According to ML-r2SCAN+rVV10 shifted to the HSE06 gap, C₁₂H₇CuF₅Br [P1̄] has an Abbe number of 23.0.
According to ML-r2SCAN+U shifted to the HSE06 gap, YScFe2O6 [R3] has an Abbe number of 18.6.
At the ML-r2SCAN shifted to the HSE06 gap level, Ag1 Bi1 F4 [I4₁md] shows an Abbe number of 33.8.
According to ML-r2SCAN shifted to the HSE06 gap, C3 Na3 O9 Y1 [Ama2] has an Abbe number of 64.
According to ML-r2SCAN+rVV10 shifted to the HSE06 gap, C₆H₃KN₈O₉ [P1̄] has an Abbe number of 12.1.
At the ML-r2SCAN+rVV10 shifted to the HSE06 gap level, ordered NaI₀.₇₅Cl₀.₂₅ [Pm3̄m] shows an Abbe number of 28.2.
At the ML-r2SCAN+U shifted to the HSE06 gap level, Bi2 Ni2 O12 Pt1 Si1 Y2 [P1̄] shows an Abbe number of 23.9.
According to ML-r2SCAN+rVV10 shifted to the HSE06 gap, C₂₆H₁₆N₆ [Cmcm] has an Abbe number of 8.6.
At the ML-r2SCAN+U shifted to the HSE06 gap level, Ca5 Co1 Ge4 Mg2 O16 [R32] shows an Abbe number of 45.1.
At the ML-r2SCAN+rVV10 shifted to the HSE06 gap level, H5 N1 O2 P8 [P1̄] shows an Abbe number of 10.7.
According to ML-r2SCAN shifted to the HSE06 gap, Mg1 Nd2 O6 Sn1 [P2₁/c] has an Abbe number of 45.1.
According to ML-r2SCAN shifted to the HSE06 gap, O14 S1 Tb2 Te4 [P1̄] has an Abbe number of 31.8.
At the ML-r2SCAN+U+rVV10 shifted to the HSE06 gap level, F7 S1 V2 [Cm] shows an Abbe number of 13.6.
At the ML-r2SCAN+rVV10 shifted to the HSE06 gap level, Y3Ga2S6 [C2/c] shows an Abbe number of 9.5.
At the ML-r2SCAN shifted to the HSE06 gap level, Ca3 Na1 O6 Pa1 [R3̄c] shows an Abbe number of 44.9.
At the ML-r2SCAN shifted to the HSE06 gap level, Au1 Hf1 O5 P1 [C2/c] shows an Abbe number of 32.0.
According to ML-r2SCAN shifted to the HSE06 gap with spin–orbit coupling, Bi3 O9 Ta1 Zr1 [P2₁] has an Abbe number of 20.6.
According to ML-r2SCAN shifted to the HSE06 gap, Ge2 Na3 O21 P7 [P4̄] has an Abbe number of 46.8.
At the ML-r2SCAN shifted to the HSE06 gap level, F5 Ga1 Li2 [Cmcm] shows an Abbe number of 107.
According to ML-r2SCAN shifted to the HSE06 gap, Ba2GdBiO6 [C2/m] has an Abbe number of 23.6.
At the ML-r2SCAN+rVV10 shifted to the HSE06 gap level, TaOF3 [C2] shows an Abbe number of 40.9.
According to ML-r2SCAN+U shifted to the HSE06 gap, SrCoF5 [C2/m] has an Abbe number of 36.8.
At the ML-r2SCAN shifted to the HSE06 gap level, monoclinic celsian BaAl₂Si₂O₈ shows an Abbe number of 73.
According to ML-r2SCAN shifted to the HSE06 gap, SnSiO3 [C2/c] has an Abbe number of 20.2.